Rough figures, taken from calculations and perturbed at random

approximate HSE06 predicts that a defect pair of Hf incorporated on the Ga sublattice and S incorporated on the O sublattice (Hf_Ga–S_O) in β-gallium oxide has an E_bind (energy cost of separating the pair) for (Hf_Ga–S_O)³⁺ from Hf_Ga⁺ + S_O²⁺ of -1.04 eV.
approximate HSE06 predicts that a defect pair of F incorporated on the O sublattice and a Zr monovacancy (F_O–V_Zr) in HZO (HfZrO4) (space group Pc, #7) (long-range-ordered alloy) (remark: the host may rearrange around F_O–v_Zr(0); F_O–v_Zr can rearrange into a lower defect; v_Zr(0) can rearrange into a lower defect; the host may rearrange around v_Zr(0); v_Zr can rearrange into a lower defect) has an E_bind (energy cost of separating the pair) for neutral pair from neutral constituents of 4.81 eV.